Values estimated by a neural network for possibly hypothetical materials (not first-principles results):

Task: estimate the ML-r2SCAN+rVV10 result for a-In0.33Mg0.16Se0.51 (remark: a learned potential made the glass).
Answer: material density 5.15 g cm⁻³

Q: What does ML-r2SCAN+rVV10 give for Li(100) on MgO(100) (remark: this method failed a lab check)?
A: The separation work is 0.57 J/m^2.

Q: What does ML-r2SCAN meta-GGA give for an isolated Sc impurity in Fe (space group Fm-3m)?
A: The solution enthalpy referenced to the pure solute element is 0.65 eV.

Task: estimate the ML-r2SCAN meta-GGA result for amorphous SiO2/HfO2 with a mixed-oxide dipole layer (50% Ge, 50% Yb) (remark: a learned potential made the glass; this method failed a lab check; the HfO2 is largely crystalline).
Answer: gate threshold voltage shift -0.124 V

Task: estimate the ML-r2SCAN meta-GGA result for largely disordered CrZr on amorphous HfO2 (remark: a learned potential made the glass; this method failed a lab check).
Answer: effective workfunction Φ_eff 3.55 eV

Q: What does ML-r2SCAN meta-GGA give for Na2AuSb(11-20) surface (space group R3m)?
A: The surface energy σ is 0.39 J/m^2.

Task: estimate the ML-r2SCAN+rVV10 result for a-LaZrOxNy (La:Zr = 68:32, O:N = 28:72) (remark: a learned potential made the glass).
Answer: material density 5.96 g cm⁻³

Q: What does ML-r2SCAN+rVV10 give for TcOS (space group R3m)?
A: The G is 41.0 GPa.

Task: estimate the ML-r2SCAN meta-GGA result for MnSi6C5As2 (space group Pnnm).
Answer: formation enthalpy -0.20 eV atom⁻¹

Task: estimate the ML-r2SCAN meta-GGA result for Nb2Al9Ga3Si3Ru15(110) surface (space group I4/mmm).
Answer: vacuum work function 4.69 eV

Q: What does ML-r2SCAN meta-GGA give for Cs5InTe3 (space group P1)?
A: The static dielectric constant is 9.2.

Q: What does ML-r2SCAN+rVV10 give for B12H8VN2O4 (space group C2/c) (remark: without LO-TO splitting)?
A: The highest phonon wavenumber at q = 0 (without LO–TO splitting) is 2959 cm-1.

Task: estimate the ML-r2SCAN+rVV10 result for a-Ga0.61Sn0.39O1.695 (remark: a learned potential made the glass).
Answer: Young's modulus 129 GPa

Task: estimate the ML-r2SCAN meta-GGA result for Mg4Sb2O9 (space group P-1).
Answer: electron band mass 0.40 m₀

Q: What does ML-r2SCAN+rVV10 give for the As(0001)/monolayer MoS2 junction?
A: The rigid work of separation is 0.28 J/m^2.

Q: What does ML-r2SCAN meta-GGA give for Hf2Pt3 (space group Cmcm)?
A: The bulk modulus is 199 GPa.